Ga4MoO18Sr6Y2 in P2_1, Y diffusing interstitially, ion charge: 3, path: the easiest
functional: ML-HSE06 on a learned potential's paths
diffusion energy barrier: 0.95 eV

Sr3Cu6Te8Se4 in P-3m1, Sr migration by the vacancy mechanism, charge: 1, path: the easiest
functional: ML-r2SCAN on a learned potential's paths
diffusion energy barrier: 1.13 eV

Al3GeN4 in Cm, N vacancy (V_N) diffusion, ion charge: -3, path: the easiest
functional: ML-HSE06 on a learned potential's paths
diffusion energy barrier: 2.57 eV

titanium monoboride in Fm-3m, B vacancy (V_B) diffusion, path: the easiest
functional: ML-r2SCAN on a learned potential's paths
diffusion energy barrier: 2.15 eV

NdO9V3 in P2_1/m, Nd vacancy (Vac_Nd) diffusion, ion charge: 3, path: the easiest
functional: ML-r2SCAN on a learned potential's paths
diffusion energy barrier: 2.63 eV

ordered Mg0.5Cd0.5S in Cm, Mg vacancy (V_Mg) diffusion, ion charge: 2, path: the easiest
functional: ML-HSE06 on a learned potential's paths
diffusion energy barrier: 0.94 eV

CeNiSnH in Pnma, H migration by the vacancy mechanism, path: the easiest
functional: ML-r2SCAN on a learned potential's paths
diffusion energy barrier: 0.82 eV

FNaS2Th in P2_1/m, F vacancy (V_F) diffusion, ion charge: -1, path: the easiest
functional: ML-r2SCAN+rVV10 on a learned potential's paths
diffusion energy barrier: 0.93 eV

Gd3O7Sb in C222_1, Gd vacancy (V_Gd) diffusion, ion charge: 3, path: the easiest
functional: ML-r2SCAN on a learned potential's paths
diffusion energy barrier: 2.55 eV

Sn3GeTe4 in R3m, Sn migration by the vacancy mechanism, charge: 2, path: the easiest
functional: ML-HSE06 on a learned potential's paths
diffusion energy barrier: 1.19 eV

ordered Mg0.5Hg0.5Se in P-4m2, Mg diffusing interstitially, ion charge: 2, path: the easiest
functional: ML-r2SCAN+rVV10 on a learned potential's paths
diffusion energy barrier: 0.67 eV

CoGeRh in Cmcm, Rh diffusing interstitially, path: the easiest
functional: ML-r2SCAN on a learned potential's paths
diffusion energy barrier: 0.81 eV

monoclinic perovskite bismuth scandate, O vacancy (V_O) diffusion, ion charge: -2, path: the easiest
functional: ML-HSE06 on a learned potential's paths
diffusion energy barrier: 0.54 eV

Li2AlBS4 in I-4, S migration by the vacancy mechanism, charge: -2, path: the easiest
functional: ML-r2SCAN on a learned potential's paths
diffusion energy barrier: 1.20 eV

ScAsO4 in P4122, Sc migration by the vacancy mechanism, charge: 3, path: the easiest
functional: ML-r2SCAN on a learned potential's paths
diffusion energy barrier: 1.87 eV

AsIn3Se6 in F-43m, In vacancy (V_In) diffusion, ion charge: 1, path: the easiest
functional: ML-HSE06 on a learned potential's paths
diffusion energy barrier: 0.75 eV